These calculated values have been blurred a little, so none is exact

compound, symmetry, system, method, remark, hopping barrier for long-range diffusion (along [0 0 1]) [eV]
HfO2, Pca21, "N(O) diffusing via V(O) in the -1 charge state, polar orthorhombic", approximate r2SCAN, "The program warned of excitonic_instability at the lowest form or on the highest hop, so an electronic state may not be the lowest; At the highest saddle the closed shell isn't the lowest electronic state; If the spin changes on the way, to 2 unpaired electrons, the barrier in HSE06 could be as low as 3.03 eV", 3.11